Predictions of a model fitted to DFT (not first-principles results)

ML-r²SCAN run on Ta2HfTe6 (space group C2/m, No. 12) finished: interband ε2 (1.5 eV) = 11.7
ML-r²SCAN run on Pt2Ir3Sr4Ba6C10 (space group P-3m1, No. 164) finished: interband ε2 (1.5 eV) = 5.68
ML-r²SCAN run on CuIn3Co (space group R3m, No. 160) finished: interband ε2 (1.5 eV) = 28.2
ML-r²SCAN run on Sn3ZnLa2 (space group Cm, No. 8) finished: interband ε2 (1.5 eV) = 26.8
ML-r²SCAN run on Mo3P4 (space group C2/m, No. 12) finished: interband ε2 (1.5 eV) = 18.5
ML-r²SCAN run on AuRh3Bi4Ag (space group Cmm2, No. 35) finished: interband ε2 (1.5 eV) = 27.8
ML-r²SCAN run on Ir2LaP2 (space group C2/c, No. 15) finished: interband ε2 (1.5 eV) = 18.0
ML-r²SCAN run on Bi2Sc2Si3 (space group Cmcm, No. 63) finished: interband ε2 (1.5 eV) = 31.5
ML-r²SCAN run on SnMgLaCaSb (space group P4/mbm, No. 127) finished: interband ε2 (1.5 eV) = 11.5
ML-r²SCAN run on Pt2CuZn3 (space group P-3m1) finished: interband ε2 (1.5 eV) = 12.2
ML-r²SCAN run on AgPt2La7 (space group P4/mbm, No. 127) finished: interband ε2 (1.5 eV) = 29.7
ML-r²SCAN run on Ta4LiC4 (space group Imm2, No. 44) finished: interband ε2 (1.5 eV) = 20.7
ML-r2SCAN+U+rVV10 run on Hg2InBr6 (space group P-31m, No. 162) finished: interband ε2 (1.5 eV) = 0.266
ML-r²SCAN run on Ag4Ge2Ga5 (space group C2/m, No. 12) finished: interband ε2 (1.5 eV) = 41.1
ML-r²SCAN run on Sc5NaN5 (space group P4/mmm, No. 123) finished: interband ε2 (1.5 eV) = 2.42
ML-r²SCAN run on W7V (space group Im-3m, No. 229) finished: interband ε2 (1.5 eV) = 31.0
ML-r²SCAN run on Ni3W (space group I4/mmm, No. 139) finished: interband ε2 (1.5 eV) = 31.1
ML-r²SCAN run on Au3GaCa2 (space group P6_3/mmc, No. 194) finished: interband ε2 (1.5 eV) = 18.5
ML-r²SCAN run on Ca2CuRhN2 (space group P-4m2) finished: interband ε2 (1.5 eV) = 5.78
ML-r²SCAN run on La3Sb2As (space group P3_121, No. 152) finished: interband ε2 (1.5 eV) = 10.6
ML-r²SCAN run on Al3NiMg (space group P2_1/m, No. 11) finished: interband ε2 (1.5 eV) = 30.1
ML-r²SCAN run on AlCoRu2 (space group Fm-3m, No. 225) finished: interband ε2 (1.5 eV) = 30.9
ML-r²SCAN run on Ga6Cu6Sr (space group Immm, No. 71) finished: interband ε2 (1.5 eV) = 32.7
ML-r²SCAN run on La8CP3Te4 (space group R-3m) finished: interband ε2 (1.5 eV) = 2.38